According to ML-DFT (r2SCAN), MgZnS2 in P3m1 has a hole mass of 1.41 mₑ.
According to an ML model of a dielectric-dependent hybrid+SOC, a PbHf0.75Sn0.25O3/KNbO3 heterostructure, coherently strained to (001)-oriented Ca0.5Pb0.5HfO3 (remark: this method failed a lab check) has a conduction band offset Ec(KNbO3) − Ec(PbHf0.75Sn0.25O3) of -1.16 eV.
According to ML-DFT (r2SCAN), vanadium ditelluride(221) surface in Pa-3, cubic has a γ_surf of 0.51 J m-2.
At the ML-r²SCAN+rVV10 level, monoclinic Ta2O5(100) with a cubic LaB6(111) overlayer, lattice match 2 (remark: this method failed a lab check) shows an interface separation energy of 0.89 J m-2.
At the ML-DFT (r2SCAN) level, AgCu2TcS4 in I-42m, tetragonal (remark: without LO-TO splitting) shows an ω_max(Γ) of 400 cm⁻¹.
At the ML-r²SCAN+rVV10 with HSE06 band edges level, TiC(100)/monolayer WSi2N4 (remark: this method failed a lab check) shows a Schottky barrier height for electrons of 1.39 eV.
According to ML-DFT (r2SCAN), MgSe in Pa-3 (remark: without LO-TO splitting) has an ω_max(Γ) of 296 cm⁻¹.
At the ML-r²SCAN+rVV10 level, Li2La4AlAsS7 in Pmn21 (temperature: 300) shows an isotopically pure average lattice thermal conductivity at 300 K (r2SCAN, BTE) of 1.87 W m⁻¹ K⁻¹.
According to an ML model of a dielectric-dependent hybrid+SOC, a LaAl0.75Ga0.25O3/CaSnO3 heterostructure, coherently strained to (001)-oriented Na0.5Ag0.5SbO3 (remark: this method failed a lab check) has a valence band offset Ev(LaAl0.75Ga0.25O3) − Ev(CaSnO3) of 0.78 eV.
At the ML-DFT (r2SCAN) level, NH4PbBr3 in Pnma (at 300 K) shows a kL (no isotope scattering) of 0.72 W m⁻¹ K⁻¹.
At the ML-HSE06+SOC level, an In0.8125Ga0.1875As0.5P0.5/Ge heterostructure, coherently strained to (110)-oriented Ge (remark: this method failed a lab check) shows a conduction band offset Ec(Ge) − Ec(In0.8125Ga0.1875As0.5P0.5) of 0.18 eV.
At the ML-DFT (r2SCAN) level, Pd4InAl3 in R-3m shows a predicted VBM–CBM gap of 0.00 eV.
At the ML-r²SCAN+rVV10 level, Sr3Te2Se in P-3m1, trigonal (300 K) shows a kL (no isotope scattering) of 6.8 W m⁻¹ K⁻¹.
At the ML-r²SCAN with HSE06 band edges level, the point defect N_O in BeZrO3 in Pnma, orthorhombic (remark: further charges may be stable) shows an acceptor level (0/1-) above Ev of 2.18 eV.
According to ML-hybrid DFT (HSE06), SrZnOTe in P6_3mc, hexagonal has a high-frequency dielectric constant of 5.28.
According to ML-DFT (r2SCAN), a-Al0.43Si0.31Y0.26O1.66 (remark: a learned potential made the glass) has a total dielectric constant (electronic + ionic) of 9.2.
According to ML-DFT (r2SCAN), CsGaGe4Se10 in I-4, tetragonal has an ion-clamped dielectric constant (r²SCAN) of 4.74.
At the ML-r²SCAN+rVV10 with HSE06 band edges level, Zn(0001) deposited on La-terminated La2SiO5(010) shows a Schottky barrier height for electrons of 2.29 eV.
According to ML-DFT (LDA), Ta2Ga3Si3N9 in Pm, monoclinic has an incompressibility of 147 GPa.
According to ML-DFT (r2SCAN), Mg3Ni6Ag2SnIr in Pmmm, orthorhombic has an intraband plasma frequency of 3.70 eV.
At the ML-DFT (r2SCAN) level, La3ZnFeCoBiO3 in P1 shows a predicted VBM–CBM gap of 0.00 eV.
At the ML-DFT-PBEsol level, the (107) surface of Mn2Al in I4/mmm shows a work function φ of 4.59 eV.
At the ML-DFT (r2SCAN) level, LaSn2InSi in P4/nmm, tetragonal shows a rigidity modulus of 15.9 GPa.
According to ML-DFT (r2SCAN), Hf6TaO8 in Fm-3m has an E_form of -2.79 eV atom⁻¹.
According to ML-r²SCAN+rVV10 with HSE06 band edges, Fm-3m Ag(110) on P63/mmc MoSe2(0001) (remark: this method failed a lab check) has a Schottky barrier height for electrons of 0.39 eV.
According to ML-DFT (r2SCAN), CeTh4O10(105) surface in I4/mmm, tetragonal has an ionization potential (IP) of 6.15 eV.
At the ML-DFT (r2SCAN) level, W2B/SiGe(110) shows a specific interface energy γi of 1.70 J m-2.
According to ML-DFT (r2SCAN), Y3Al2InGa2Ag in P1, triclinic has a predicted VBM–CBM gap of 0.00 eV.
According to an ML model of a dielectric-dependent hybrid+SOC, β-Al1.5Ga0.5O3/β-Al1.25In0.5Ga0.25O3 on β-Al0.25Ga1.75O3(−201) (remark: this method failed a lab check) has a valence band offset Ev(β-Al1.5Ga0.5O3) − Ev(β-Al1.25In0.5Ga0.25O3) of -0.50 eV.
According to ML-HSE06+SOC, an AlGaSb (Al content 18.75%)/InAlP (In content 62.5%) heterostructure, coherently strained to (110)-oriented In0.25Ga0.75P (remark: this method failed a lab check) has a valence band offset Ev(Al0.1875Ga0.8125Sb) − Ev(In0.625Al0.375P) of 1.67 eV.
According to ML-r²SCAN+rVV10, a-Te0.61Zn0.31Si0.08 (remark: a learned potential made the glass) has a mass density of 5.15 g/cm³.
According to ML-r²SCAN, quasi-harmonic to first order, MnVN2 in P4/mmm has a direction-averaged linear expansion coefficient αL(300 K) computed with the r2SCAN functional of 9.2 ppm/K.